Approximate values from a learned model for possibly hypothetical materials (not first-principles results)

A (20-1) slab of In2Au8Ca [No. 12] was studied in ML-RPBE, where its energy of hydrogen adsorption with the revised Perdew–Burke–Ernzerhof (RPBE) functional equals 0.2 eV.